CrNiRu₃ (P2₁/m) was studied in ML-r2SCAN, where its plasma frequency equals 3.11 eV.